Machine-learning estimates, not calculations

Compound, Functional, Remark, Result
P-6m2 NbN(10-12) on P4/nmm BaHfN2(001), estimated r2SCAN+rVV10, this method failed a lab check: work of separation, work of separation (WoS) 2.3 J m-2
I4/mmm WSi2(001) on P6/mmm YCo5(0001), estimated r2SCAN+rVV10, -, work of separation (WoS) 4.6 J m-2
TmTl(110) (Pm-3m)/TmNiSb(110) (F-43m) junction, estimated r2SCAN+rVV10, this method failed a lab check: work of separation, work of separation (WoS) 2.1 J m-2
Ta2C(01-11) (P-3m1)/Ta2GaC(0001) (P63/mmc) junction, estimated r2SCAN+rVV10, -, work of separation (WoS) 5.2 J m-2
ScSi(010) (Cmcm)/IrSi(010) (Pnma) junction, estimated r2SCAN+rVV10, -, work of separation (WoS) 2.9 J m-2
TiRu(100) (Pm-3m)/Tb(0001) (P63/mmc) junction, estimated r2SCAN+rVV10, -, work of separation (WoS) 4 J m-2
Ta5B6(010) (Cmmm)/Dy2O2Te(103) (I4/mmm) junction, estimated r2SCAN+rVV10, this method failed a lab check: work of separation, work of separation (WoS) 1.6 J m-2
Nb2C(100) (Pnma)/LaCd(110) (Pm-3m) junction, estimated r2SCAN+rVV10, -, work of separation (WoS) 2.5 J m-2
Ag(111) on KBr(110) (rock salt structure), estimated r2SCAN+rVV10, this method failed a lab check: a work of adhesion's change between two substrates, interfacial cleavage energy 0.4 J m-2
film of TiAl(101) on α-MoB-type WB(110), estimated r2SCAN+rVV10, "this method has passed no lab check, and failed one on pairs that react", interfacial cleavage energy 3.8 J m-2
YSi2(103) (I41/amd)/AuSn4(001) (Ccce) junction, estimated r2SCAN+rVV10, -, work of separation (WoS) 1.1 J m-2
I4/m Nb5Te4(110) on I4/mmm TiAl3(001), estimated r2SCAN+rVV10, -, work of separation (WoS) 1.8 J m-2
SmRh(100) (Pm-3m)/Sc4C3(110) (I-43d) junction, estimated r2SCAN+rVV10, this method failed a lab check: work of separation, work of separation (WoS) 3.3 J m-2
Cu3Sn(100) (Pmmn)/Li2O(111) (Fm-3m) junction, estimated r2SCAN+rVV10, this method failed a lab check: work of separation, work of separation (WoS) 0.5 J m-2
Tm(0001) (P63/mmc)/B6As(0001) (R-3m) junction, estimated r2SCAN+rVV10, this method failed a lab check: work of separation, work of separation (WoS) 3.9 J m-2
TiTe2(0001) (P-3m1)/TiAl(101) (P4/mmm) junction, estimated r2SCAN+rVV10, -, work of separation (WoS) 1.2 J m-2
P63/mmc Ru(0001) on Pm-3m NiAl(110), estimated r2SCAN+rVV10, -, work of separation (WoS) 4.6 J m-2
film of Pt3Sn(111) on orthorhombic perovskite-type LaInO3(010), estimated r2SCAN+rVV10, this method failed a lab check: a work of adhesion's change between two substrates, interfacial cleavage energy 1.9 J m-2
I4/mmm Na4OI2(001) on I4/mmm Ba3In2O6(001), estimated r2SCAN+rVV10, -, work of separation (WoS) 0.3 J m-2
P-3m1 Ag2F(10-10) on Cmcm LaRh(010), estimated r2SCAN+rVV10, -, work of separation (WoS) 2.5 J m-2
R-3m PtCoO2(0001) on C2/m TaTe2(20-1), estimated r2SCAN+rVV10, -, work of separation (WoS) 2.5 J m-2
film of K(110) on B-terminated aluminium diboride-type MgB2(0001), estimated r2SCAN+rVV10, "this method has passed no lab check, and failed one on pairs that react", interfacial cleavage energy 1.7 J m-2
Mo(110) (Im-3m)/YNiBi(110) (F-43m) junction, estimated r2SCAN+rVV10, this method failed a lab check: work of separation, work of separation (WoS) 3.2 J m-2
Nb(100) (Im-3m)/As(0001) (R-3m) junction, estimated r2SCAN+rVV10, -, work of separation (WoS) 3.3 J m-2
I41/amd Zr9S2(001) on P-31c Ti3O(10-10), estimated r2SCAN+rVV10, -, work of separation (WoS) 3.7 J m-2
W2C(010) (Pbcn)/Pb2O3(10-1) (P21/c) junction, estimated r2SCAN+rVV10, this method failed a lab check: work of separation, work of separation (WoS) 4.2 J m-2
P63mc AlN(10-10) on P2/c InTaO4(010), estimated r2SCAN+rVV10, -, work of separation (WoS) 2.2 J m-2
Ir4Si5(001) (P21/m)/Ta(111) (Im-3m) junction, estimated r2SCAN+rVV10, -, work of separation (WoS) 4.6 J m-2
Sn(110) (I41/amd)/CsAu(110) (Pm-3m) junction, estimated r2SCAN+rVV10, this method failed a lab check: work of separation, work of separation (WoS) 0.7 J m-2
V3Sn(100) (Pm-3n)/BiVO4(010) (C2/c) junction, estimated r2SCAN+rVV10, this method failed a lab check: work of separation, work of separation (WoS) 2.7 J m-2
Cu3Au(110) (Pm-3m)/BaF2(111) (Fm-3m) junction, estimated r2SCAN+rVV10, this method failed a lab check: work of separation, work of separation (WoS) 0.7 J m-2
YB2(10-11) (P6/mmm)/V3Si(110) (Pm-3n) junction, estimated r2SCAN+rVV10, -, work of separation (WoS) 3.7 J m-2